{"compound": "intermetallic Ir2Be", "space_group": "P-3m1", "method": "ML-r²SCAN", "average linear thermal expansion coefficient at 300 K [10⁻⁶/K]": 7.2}
{"compound": "cadmium titanium oxide CdTiO3", "space_group": "P4mm", "method": "ML-r²SCAN", "average linear thermal expansion coefficient at 300 K [10⁻⁶/K]": 6.2}
{"compound": "CaMgPdGe2", "space_group": "I-4m2", "method": "ML-r2SCAN, quasi-harmonic to first order", "r²SCAN orientation-averaged coefficient of linear thermal expansion at 300 K [10⁻⁶/K]": 15.8}
{"compound": "strontium lanthanum oxide SrLa2O4", "space_group": "Pnma", "method": "ML-r²SCAN", "average linear thermal expansion coefficient at 300 K [10⁻⁶/K]": 13.2}
{"compound": "cobalt zinc silicide Co7ZnSi16", "space_group": "Fm-3m", "method": "ML-r2SCAN, quasi-harmonic to first order", "r²SCAN orientation-averaged coefficient of linear thermal expansion at 300 K [10⁻⁶/K]": 8.7}
{"compound": "YCu3AsPt7", "space_group": "P3", "method": "ML-r²SCAN", "average linear thermal expansion coefficient at 300 K [10⁻⁶/K]": 11.2}
{"compound": "gallium niobium oxide GaNbO4", "space_group": "P2/c", "method": "ML-r2SCAN+U", "average linear thermal expansion coefficient at 300 K [10⁻⁶/K]": 6.0}
{"compound": "As2 Pb1 Pd3 S8", "space_group": "R3", "method": "ML-r2SCAN+rVV10", "average linear thermal expansion coefficient at 300 K [10⁻⁶/K]": 9.8}